FrLiCl2 (No. 15) / ML-r2SCAN+rVV10 shifted to the HSE06 gap / predicted absorption onset relative to the band gap: 0.134 eV
Sb3SF7 (No. 156) / ML-r2SCAN+rVV10 shifted to the HSE06 gap / ideal solar conversion efficiency of a 0.5 micron thick PV cell without phonon-assisted absorption: 0.0 %